Neural-network predictions for real and hypothetical materials (not calculations).

compound  space group  theory  absorption of a small sphere in water (400 to 700 nm) [μm²/μm³]
Hf1 Nb1 Zn1 Zr1  #99  ML-r²SCAN  13.8
Co1 Mn6 Pd1  #123  ML-r²SCAN  11.8